Estimates, from a fitted model

For each compound: ML-estimated characteristic Debye temperature [K]; ML-estimated modulus of rigidity [GPa]; ML-estimated enthalpy of formation [eV per atom]; ML-estimated melting temperature [K]; ML-estimated atomic volume [Å³]
LaFePO0.93F0.07: 361 52 -2.14 1800 16.8
Tb3P5Pb3S20: 230 17.9 -0.89 1200 23
Pd0.1Rh0.9: 440 127 0.01 2000 13.9
Ca0.92Ni4Sb5.38Sn6.62: 267 42.2 -0.29 1000 22
Cu4Cd2B4As2O17: 440 42.3 -1.73 1300 11.1
Y3Si2Fe6: 371 59 -0.41 1600 16.1
Os2EuSi2: 283 77 -0.63 2100 17.4
ScSbRh: 281 54 -1.03 1700 18.7
FeZrSe3: 216 22.4 -1.05 1400 22
Co2SrSb2: 222 29.4 -0.46 1300 21
Ti2Sr2Sb2SF2 (I4/mmm): 247 33.3 -2.18 1600 21
Nd2.99Sm0.01IrO7: 382 63 -2.87 2000 13.7
Nd(CoSn)2 (I4/mmm): 299 49.3 -0.43 1600 19.6
GeAu: 182 26.7 -0.01 680 18.7
Zr9Pd2Y: 245 32.8 -0.32 1500 22
PrAs12W4: 334 76 -0.30 1700 18.5
CuTe3.57S0.43I2: 136 10.0 -0.13 650 33
Ga4Cd: 217 20.3 0.00 400 19.9
SiOS: 383 21.6 -1.97 1200 19.6
Nb2Sc: 233 28.1 -0.03 1900 19.8
AgNaSe: 215 17.6 -0.68 1200 22
Os2Pb2O7: 325 68 -1.22 1500 13.3
MgRbBi: 187 14.0 -0.56 1100 35
CoMo2: 436 100 0.01 1900 13.9